{"compound": "ruthenium in tantalum at 850 K", "method": "ML-r2SCAN", "Gibbs energy of GB segregation [eV]": -0.43}
{"compound": "sulfur in rhodium at 900 K", "method": "ML-r2SCAN", "Gibbs energy of GB segregation [eV]": -1.52}
{"compound": "cobalt in palladium at 750 K", "method": "ML-r2SCAN", "Gibbs energy of GB segregation [eV]": -0.17}
{"compound": "platinum in tungsten at 700 K", "method": "ML-r2SCAN", "Gibbs energy of GB segregation [eV]": -1.73}
{"compound": "rhodium in copper at 450 K", "method": "ML-r2SCAN", "Gibbs energy of GB segregation [eV]": -0.13}
{"compound": "Li in Al at 450 K", "method": "ML-r2SCAN", "Gibbs energy of GB segregation [eV]": -0.23}
{"compound": "nickel in rhodium at 650 K", "method": "ML-r2SCAN", "Gibbs energy of GB segregation [eV]": -0.21}
{"compound": "calcium in copper at 700 K", "method": "ML-r2SCAN", "Gibbs energy of GB segregation [eV]": -1.35}
{"compound": "Na in Al at 800 K", "method": "ML-r2SCAN", "Gibbs energy of GB segregation [eV]": -0.76}
{"compound": "manganese in molybdenum at 450 K", "method": "ML-r2SCAN", "Gibbs energy of GB segregation [eV]": -0.42}
{"compound": "bismuth in nickel at 450 K", "method": "ML-r2SCAN", "Gibbs energy of GB segregation [eV]": -1.16}
{"compound": "calcium in palladium at 600 K", "method": "ML-r2SCAN", "Gibbs energy of GB segregation [eV]": -0.56}
{"compound": "oxygen in palladium at 600 K", "method": "ML-r2SCAN", "Gibbs energy of GB segregation [eV]": -0.55}
{"compound": "bismuth in platinum at 550 K", "method": "ML-r2SCAN", "Gibbs energy of GB segregation [eV]": -0.72}
{"compound": "K in Ni at 700 K", "method": "ML-r2SCAN", "Gibbs energy of GB segregation [eV]": -1.99}
{"compound": "technetium in aluminum at 750 K", "method": "ML-r2SCAN", "Gibbs energy of GB segregation [eV]": -0.27}